# Predictions of a model fitted to DFT for real and hypothetical materials (not simulated directly)

Calculations on rhombohedral Hf3NbSi4 (space group R-3m) with ML-DFT-r2SCAN yield an interband imaginary permittivity ε″ at 1 eV of 32.

With ML-DFT-r2SCAN, we obtain for BaAuSc (space group P63mc) an interband imaginary permittivity ε″ at 1 eV of 26.

With ML-DFT-r2SCAN, we obtain for YNi2CP (space group Cmcm) an interband imaginary permittivity ε″ at 1 eV of 27.

With ML-DFT-r2SCAN, we obtain for Sr2AgGe (space group P21/m) an interband imaginary permittivity ε″ at 1 eV of 13.